ML estimates for known or invented materials (not calculations)

Crystal  Space group  Method  Intraband plasma frequency [eV]
Sn2Ir2Os16Pd3Rh  P1  ML-r2SCAN  3.6
MgScGe2PdRu  P4/nmm  ML-r2SCAN  3.8
Ba₄SrGa₅Sb  P6̄m2  ML-r2SCAN  1.4
Sc4Ir2Au  R-3m  ML-r2SCAN  3.8
Nb₃Ru₄Ga  R3̄m  ML-r2SCAN  2.9
Hf₁₁Sc₂Al₂Cu₆Ge₃  P4/nmm  ML-r2SCAN  2.5
LaPd₂Al  Pnma  ML-r2SCAN  2.9
Sc₃Rh₂Ni  P3̄m1  ML-r2SCAN  4.7
Zr₂Ru₅OsPt₂  P4/nmm  ML-r2SCAN  4.7
MnCoIrSi  C2  ML-r2SCAN  2.7
Mg₅InCu₄  P4/mmm  ML-r2SCAN  7.5
TaSi6Sn3Rh6  Cc  ML-r2SCAN  2.5
CaBBi  Cmcm  ML-r2SCAN+rVV10  4.1
HfVNi₂Cu₂Al₂  P4̄m2  ML-r2SCAN  2.7
ScGaGe₃Pd₄  P1̄  ML-r2SCAN  3.9
Ca₂BeSi₃  P6/mmm  ML-r2SCAN  3.5